Calculated results with some random noise added

We ran approximate HSE06 on the Si_Hf-Ta_Hf complex in HfO2 in Pca21 and found that its binding energy (positive if they attract) (Si_Hf(0) + Ta_Hf(+1) → Si_Hf–Ta_Hf(+1)) is 0.25 eV.